ScBiSe3 [R3m] by ML-r²SCAN+rVV10 → elastic constant (C11) 92 GPa
monoclinic Ag4Au5Ba4Ge [C2/m] by ML-r²SCAN → cohesive energy with spin-orbit coupling 3.48 eV/atom
LiNb6Al3 [P21/m] by ML-r²SCAN → cohesive energy 5.31 eV/atom
tetragonal Mg3NiY2Zn4 [P-4m2] by ML-r²SCAN → permittivity at 633 nm (ε2) 10.7